Machine-learning estimates, not calculations

Crystal  Case  Functional  Result
3C-SiC  N_int with charge +3  ML-predicted r2SCAN  diffusion barrier 2.39 eV
monoclinic ZrO2  +1 state of mobile interstitial Mn  ML-estimated HSE06  migration enthalpy 2.77 eV